Output of a DFT surrogate for real and hypothetical materials:

When ScTi4P5 (space group P21) is calculated with ML-r2SCAN+rVV10, the shear modulus G is 92 GPa.
We ran an ML model of a dielectric-dependent hybrid + spin-orbit coupling on the Sr0.5Pb0.5ZrO3/KNbO3 heterojunction grown on LaInO3(001) (remark: this method failed a lab check) and found that its conduction-band offset (second layer minus the first layer) is -2.25 eV.
We ran ML-r2SCAN on Be2 Cr5 Ni3(011) (space group Ibam, No. 72) and found that its E_surf is 2.31 J/m^2.
We ran ML-r2SCAN+rVV10 on the (110) surface of FrAt2 (space group C2/m) and found that its E_surf is 0.18 J/m^2.
We ran ML-r2SCAN on Gd5 La3 O1(102) (space group I4/mcm, No. 140) and found that its workfunction is 3.01 eV.
We ran ML-HSE06 on the (112) surface of NaGaSb4 (space group Pnma) (from the bulk band edges) and found that its VBM depth below vacuum is 4.56 eV.
We ran ML-r2SCAN with HSE06 band edges on SiGe(001) covered by Cr3Si (remark: this method failed a lab check) and found that its n-type barrier height is 0.68 eV.
When Br2 Ca1 N2 Sr3 (space group Cm, No. 8) is calculated with ML-r2SCAN, the static relative permittivity is 13.9.
When Ge0.16Si0.35Sb0.19Se0.3 glass is calculated with ML-r2SCAN+rVV10 (remark: a learned potential made the glass), the mass density (ρ) is 4.26 g cm⁻³.
When kesterite Cu2ZnSnS4 is calculated with ML-r2SCANh, the static relative permittivity is 10.4.
We ran ML-r2SCAN+rVV10 on Br1 Ir2 O8 S4 (space group P21/c, No. 14) and found that its me* is 7.7 m_0.
When ferroelectric Sn2P2S6 is calculated with ML-HSE06, the electronic dielectric constant is 6.56.
We ran ML-r2SCAN with HSE06 band edges on Pt vacancy in PdPt2P6 (space group P21/c) (in the growth that favours it most) (remark: further charges may be stable) and found that its formation energy for EF in the middle of the band gap is 4.28 eV.
When a NbS2 contact to 1L-MoSi2N4 is calculated with ML-r2SCAN+rVV10 with HSE06 band edges (remark: this method failed a lab check), the n-type barrier height is 2.00 eV.
When Zr diffusion via vacancies in O20 Y1 Zr9 (space group P1, No. 1) (ion charge: 2, path: the easiest) is calculated with ML-r2SCAN on a learned potential's paths, the diffusion barrier is 2.53 eV.
When the Ag2BaGeS4(110)/GeSe(100) heterojunction is calculated with ML-r2SCAN+rVV10 with HSE06 band edges, the valence-band offset (film minus the substrate) is 0.11 eV.